Predictions of a model fitted to DFT.

- V3Co4Mo7Ru2 [P3m1], neutral vanadium-site vacancy, V-rich limit: ML-DFT-r2SCAN ΔE_f 2.75 eV
- Cd2GeO3 [P63mc]: ML-DFT-HSE06 estimated band gap 1.64 eV
- ZnSe/In0.3125Al0.6875P on GaAs(001): ML-HSE06 + SOC (remark: this method failed a lab check) valence-band offset (ZnSe minus In0.3125Al0.6875P) -0.15 eV
- Hf0.67W0.23Ca0.1O2.13 glass: ML-r2SCAN with HSE06's shift (remark: a learned potential made the glass; this method failed a lab check) estimated E_g (Tauc) 4.24 eV
- Fm-3m Pb(100) on I4/mmm Ca4P2O(001): ML-r2SCAN+rVV10 (remark: this method failed a lab check) interfacial work of separation 0.75 J m⁻²
- Al0.4375Ga0.5625P0.6875Sb0.3125/AlP0.75Sb0.25 on Si0.25Ge0.75(001): ML-HSE06 + SOC (remark: this method failed a lab check) valence-band offset (Al0.4375Ga0.5625P0.6875Sb0.3125 minus AlP0.75Sb0.25) 0.35 eV
- Ti3WC4 [Pm-3m]: ML-DFT-r2SCAN resistivity ρ at 300 K 23.4 μΩ cm
- Mg30AlVO32 [Amm2]: ML-r2SCAN+U K_0 163 GPa
- Fe2HfW4N8 [P2/c]: ML-DFT-r2SCAN estimated band gap 0.00 eV
- ThS2 (001)/PbZrO3 (001) heterostructure: ML-r2SCAN+rVV10 with HSE06 band edges valence-band offset (ThS2 minus PbZrO3) 1.49 eV
- Tb9CN9O8 [Pmc21], vacancy-mediated O self-diffusion, ion charge: -2, path: the easiest: ML-r2SCAN+rVV10 on a learned potential's paths E_mig 1.14 eV
- Al4Si2TeSe [Pm], Al-site vacancy: ML-r2SCAN with HSE06 band edges (remark: further charges may be stable) trap level E_t − E_v (-1/0) 0.61 eV
- YGeTe bilayer: ML-r2SCAN+rVV10 (remark: this method failed a lab check) work of adhesion 0.368 J m⁻²
- CuP4O11(0 1 -1) slab [P-1], from the bulk band edges: ML-DFT-HSE06 IP 9.77 eV
- Sc5Si3/ZnO (10-10): ML-DFT-r2SCAN interfacial energy -3.68 J m⁻²
- Pb7In16ZrO40(1 1 0) slab [Fmm2]: ML-DFT-r2SCAN E_surf 1.01 J m⁻²